ML estimates:

ML-r2SCAN+rVV10 predicts that InK2LiP2 (Ibam, orthorhombic) has a bulk modulus B of 29.9 GPa.
ML-r2SCAN+U predicts that Cr5Nb2O18W2 (P-421m, tetragonal) has a bulk modulus B of 228 GPa.
ML-r2SCAN+rVV10 gives BaNa2Pb2SSe3 (I212121, orthorhombic) a bulk modulus B of 36.8 GPa.
ML-r2SCAN+U predicts that VZnIn3O8 (P-1) has a bulk modulus B of 123 GPa.